Estimated by a model fitted to DFT

Within surrogate r2SCAN+rVV10, Cmcm La3TaO7(110) on top of C2/c MgGeO3(11-1) is found to have a work of separation of 2.1 J m⁻².